Machine-learning estimates, not calculations

formula  symmetry  case  functional  remark  result
ZrO2  P42/nmc  nitrogen hopping via vacancies, tetragonal, on O's site, paired with a vacancy of O, charge -1  estimated r2SCAN  -  migration barrier 2.31 eV
zinc-blende AlAs  -  interstitial He in the 0 charge state  ML-r2SCAN  -  long-range migration barrier 0.85 eV
bixbyite In2O3  -  Ca replacing an In atom next to a Ni interstitial  ML-HSE06  shallow levels aren't counted  transition level above valence band (+1/0) 2.56 eV
orthorhombic Si2N2O  -  C on N's site next to interstitial Li  ML-estimated HSE06  -  charge-neutral pair binding energy 4.4 eV
InGaZnO4  P2/m  nearest-neighbour configuration of Sc occupying one In site and a vacant O site, an ordered alloy  ML-predicted HSE06  shallow levels aren't counted  +2/0 thermodynamic level (from VBM) 2.64 eV
diamond cubic Si  Fd-3m  interstitial Co next to interstitial Si  ML-estimated HSE06  -  binding energy (positive if they attract) (between neutral defects) 1.56 eV
monoclinic HfO2  -  Na_Hf-Ta_Hf complex  ML-estimated HSE06  shallow levels aren't counted  transition level above valence band (-2/-3) 5.26 eV
α-Al2O3  -  Pd on interstitial sites in charge state +1  ML-estimated HSE06  -  energy barrier for diffusion (excluding formation) 1.89 eV
SiGe  F-43m  interstitial Cr in charge state 0, ordered zinc-blende  estimated HSE06  -  migration energy 0.82 eV
Hf0.5Zr0.5O2 in hafnia's polar orthorhombic form, with Hf and Zr in alternate (001) planes  -  single Zr vacancy paired with one Ca atom in place of a host Zr atom at nearest-neighbour distance  ML-HSE06  -  stabilization energy of the pair in Ca_Zr(-2) + v_Zr(0) → Ca_Zr–v_Zr(-2) 0.77 eV
MgO  Fm-3m  Cd substituting for Mg next to an extra, interstitial Be atom  estimated HSE06  -  binding energy (positive if they attract) (between neutral defects) 0.56 eV
BeO  -  Ta atom at an interstitial site with charge +2, wurtzite  estimated r2SCAN  -  energy barrier for diffusion (excluding formation) 2.21 eV
wurtzite ZnO  P63mc  B occupying one Zn site with substitutional S on the O site as its nearest neighbour  surrogate HSE06  -  neutral complex dissociation energy 0.39 eV
β-Ga2O3  -  +2 state of Cr interstitial  ML-estimated r2SCAN  -  migration barrier 0.77 eV
rutile TiO2  -  nearest-neighbour configuration of substitutional K on the Ti site and Al substituting for Ti  surrogate HSE06  -  binding energy (positive if they attract) (Fermi level at mid-gap) 0.08 eV
GeO2  P42/mnm  vacancy-mediated Mo diffusion, rutile, on Ge's site, paired with a vacancy of Ge, charge -2  surrogate r2SCAN  -  migration barrier 3.36 eV
wurtzite AlN  -  interstitial Co atom next to Zn at a site normally held by Al  estimated HSE06  -  binding energy of the complex formed via Zn_Al(0) + Co_i(+2) → Zn_Al–Co_i(+2) 1.42 eV
rutile SnO2  -  nearest-neighbor pair of substitutional Y on the Sn sublattice and a Mg atom occupying a Sn site  ML-HSE06  shallow levels aren't counted  +1/0 charge-state transition energy above the VBM 0.36 eV
BAs  F-43m  N_i [-3], zinc-blende  estimated r2SCAN  -  rate-limiting migration barrier 1.75 eV
cubic BN  -  zirconium atom occupying a boron site next to interstitial nitrogen  surrogate HSE06  shallow levels aren't counted  transition level above valence band (+1/0) 1.79 eV
4H-SiC  -  complex of Au at a C site and substitutional N on the C sublattice  ML-predicted HSE06  shallow levels aren't counted  ε(-1/-2) above the valence band maximum 2.63 eV
α-quartz SiO2  -  Be_Si-C_Si complex  estimated HSE06  -  binding energy for all-neutral constituents 1.17 eV
zinc-blende ZnTe  -  Si substituting for Zn beside substitutional In on the Zn sublattice  surrogate HSE06  -  stabilization energy of the pair in In_Zn(+1) + Si_Zn(-2) → In_Zn–Si_Zn(-1) 0.74 eV
beta-Si3N4  P63/m  V_N-Mn_i complex  ML-predicted HSE06  -  binding energy of the complex formed via v_N(-2) + Mn_i(-1) → v_N–Mn_i(-3) 2.34 eV